Estimates for ideal, clean interfaces

{"compound": "Pm-3n Nb3Te(111) grown on R-3m Y2C(0001)", "method": "ML-predicted r2SCAN+rVV10", "separation work [J/m^2]": 2.21}
{"compound": "Fm-3m Cu(110) grown on I4/mmm HfH2(112)", "method": "ML-predicted r2SCAN+rVV10", "separation work [J/m^2]": 2.54}